Surrogate-model predictions

formula  functional  W_sep [J/m^2]
A15 W(100) with a tetragonal Nb3Si(110) overlayer  estimated r²SCAN+rVV10  5.6
P63/mmc MoTe2(0001) on Fm-3m Rb2SnCl6(111)  estimated r²SCAN+rVV10  0.3